ML-r2SCAN+rVV10 with HSE06 band edges gives a tetragonal BaO₂(110)/tetragonal GeO₂(101) heterostructure an E_v(BaO₂) - E_v(GeO₂) of 2.54 eV. ML-r2SCAN+rVV10 with HSE06 band edges predicts that a tetragonal PrOCl(001)/hexagonal MoTe₂(0001) heterostructure (remark: 4f levels left out) has an E_v(PrOCl) - E_v(MoTe₂) of -2.89 eV. ML-r2SCAN+rVV10 with HSE06 band edges predicts that a cubic C(110)/α-Zn₂SiO₄(213̄1) heterostructure has an E_v(C) - E_v(Zn₂SiO₄) of 1.49 eV. ML-r2SCAN+rVV10 with HSE06 band edges gives a rhombohedral CsICl₂(101̄1)/tetragonal SnO₂(100) heterostructure an E_v(CsICl₂) - E_v(SnO₂) of 1.84 eV.